ML estimates for materials that may not exist (not simulated directly):

Q: What does ML-r²SCAN give for the (111) surface of RbCaBiF6 (space group Cmcm)?
A: The surface energy is 0.35 J/m2.

Task: estimate the ML-r2SCAN+rVV10 result for the barium scandium sulfide Ba$_6$Sc$_{13}$S$_{26}$ (space group I4/mmm).
Answer: shear modulus 34.0 GPa

Q: What does ML-r²SCAN give for Cs$_6$NaLi$_6$Ta$_2$AgO$_{12}$ (space group P3m1)?
A: The estimated band gap is 3.29 eV.

Task: estimate the ML-r2SCAN+U result for the lithium cobalt iron oxide Li$_4$CoFeO$_6$ (space group C2).
Answer: formation energy -1.76 eV/atom

Task: estimate the ML-HSE result for W on Sb's site in BaSr7Sb4O2 (space group Fdd2) (remark: further charges may be stable).
Answer: transition level above valence band (0/-1) 1.04 eV

Task: estimate the ML-r²SCAN result for LiMgIrH6 (space group F-43m).
Answer: mean electron effective mass 0.51 m_e

Task: estimate the ML-r²SCAN result for CaZr3Al3Ga7 (space group Cmcm).
Answer: plasma frequency 3.39 eV

Q: What does ML-HSE06 + SOC give for the Al$_{0.5625}$In$_{0.4375}$As/Ga$_{0.5}$In$_{0.5}$As interface on a (001) GaAs substrate (remark: this method failed a lab check)?
A: The hole barrier from the first layer into the second is -0.33 eV.

Q: What does ML-r2SCAN+rVV10 give for Im-3m Na(110) on F-43m GaAs(100) (remark: this method failed a lab check)?
A: The work of separation is 1.17 J/m².

Task: estimate the ML-DD-RSH-CAM result for antimony on the yttrium site in Y$_3$MgScCd$_2$O$_9$ (space group Cmc2$_1$) (remark: further charges may be stable).
Answer: transition level above valence band (0/-1) 5.11 eV

Q: What does ML-r²SCAN give for the (001) surface of ZrVCu2Ge4 (space group P4mm)?
A: The work function is 4.67 eV.

Task: estimate the ML model of the study of a defect (r2SCAN+rVV10, against HSE06's band edges) result for interstitial strontium in NaCe$_3$GeS$_7$ (space group P6$_3$) (remark: further charges may be stable).
Answer: defect's formation energy in mid-gap, under the growth that favours it 3.23 eV

Q: What does ML-r²SCAN give for LaTa$_3$Ni$_5$Sn$_5$ intermetallic (space group I$\bar{4}$) (remark: without LO-TO splitting)?
A: The highest zone-center phonon frequency is 262 cm-1.

Q: What does an ML model of the study of a defect (r2SCAN, against HSE06's band edges) give for nitrogen on the oxygen site in TlBa$_6$Lu$_2$Ta$_3$O$_{18}$ (space group P$\bar{3}$) (remark: further charges may be stable)?
A: The defect's formation energy in mid-gap, under the growth that favours it is 3.75 eV.

Q: What does ML-HSE give for silicon at a substitutional site in P (space group Cmce) (remark: further charges may be stable)?
A: The transition level above valence band (0/-1) is 0.04 eV.

Q: What does ML-r²SCAN give for the (10$\bar{1}$4) surface of Nb$_6$Fe$_7$ intermetallic (space group R$\bar{3}$m)?
A: The work function is 3.97 eV.

Task: estimate the ML-r²SCAN result for MgZr$_2$Co$_2$Ni$_2$PdC$_2$ (space group P1).
Answer: plasma frequency 1.99 eV

Task: estimate the ML-r2SCAN+rVV10 result for the (001) surface of Zn2Al2Te5 (space group C2).
Answer: ionization energy 5.52 eV

Q: What does ML-r²SCAN give for the strontium lead chloride SrPb$_2$Cl$_6$ (space group Pnma)?
A: The bulk modulus is 30.0 GPa.

Q: What does ML-r2SCAN+rVV10 with HSE06 band edges give for P$\bar{1}$ Te$_3$SeO$_8$(001)/I4/mmm Ba$_2$ZrO$_4$(001)?
A: The valence offset (film less substrate) is -0.49 eV.

Task: estimate the ML-r²SCAN result for a film of crystalline MgScC$_2$ on a-Al$_2$O$_3$, interfacial oxygen 7 nm⁻² (remark: a learned potential made the glass).
Answer: unrelaxed work of separation 2.34 J/m²

Task: estimate the ML-r²SCAN result for melt-quenched amorphous Pb$_{0.54}$Sn$_{0.33}$Al$_{0.08}$Zn$_{0.05}$O$_{1.37}$ (remark: a learned potential made the glass).
Answer: static dielectric constant 17.5

Q: What does ML-r²SCAN give for the lutetium scandium oxide LuScO$_3$ (space group R$\bar{3}$)?
A: The bulk modulus is 175 GPa.

Q: What does ML-r²SCAN give for IrSn2 on ZnTe(001)?
A: The interface energy is 0.90 J/m².